Surrogate-model predictions

| formula | symmetry | system | method | pairing energy (positive if bound) for neutral pair from neutral constituents [eV] |
|---|---|---|---|---|
| monoclinic HfO2 | P2_1/c | Ca_Hf–Te_O pair | estimated HSE06 | 3.45 |